Machine-learning estimates, not calculations

Q: What does ML-predicted r2SCAN give for I_Si–V_Si pair with charge -1 in 4H-SiC?
A: The energy barrier for diffusion (excluding formation) is 4.53 eV.

Q: What does ML-predicted HSE06 give for the Mo interstitial carrying total charge 0 in Cu2O (Pn-3m) (cuprite)?
A: The kinetic barrier to long-range diffusion is 1.17 eV.

Q: What does estimated HSE06 give for the +4 state of interstitial Hf in CaF2 (Fm-3m) (fluorite-type)?
A: The migration barrier is 2.81 eV.